These calculated values have been blurred a little, so none is exact

At the approximate HSE06 level, a complex of carbon on the silicon site and titanium in place of one silicon atom in 4H-SiC shows a transition level above valence band (0/-1) of 2.67 eV.

At the approximate HSE06 level, a complex of Lu in place of one Hf atom and Nb replacing a Hf atom in monoclinic HfO2 shows a neutral binding energy of 3.48 eV.